Output of a DFT surrogate for real and hypothetical materials (not calculations)

Task: estimate the ML-DFT-r2SCAN result for Cu in dilute solid solution in fcc Rh.
Answer: solution enthalpy referenced to the pure solute element 0.30 eV

Task: estimate the ML-DFT-r2SCAN result for a dilute As solute in Ni (I-43m).
Answer: solution enthalpy referenced to the pure solute element -0.44 eV